Crystal  Space group  Method  Refr. index
monoclinic YGeTaO6  Cm, monoclinic  ML-r2SCANh, of the electrons alone, at long wavelengths  2.00
orthorhombic AuLiBr2  Ibam, orthorhombic  ML-HSEsol, of the electrons alone, at long wavelengths  1.96
hexagonal YbAsO4 (ytterbium arsenate)  P63/m, hexagonal  ML-hybrid DFT (HSE06)  1.78
tetragonal FeCa2Si2O7  P-421m, tetragonal  ML-hybrid DFT (HSE06)  1.67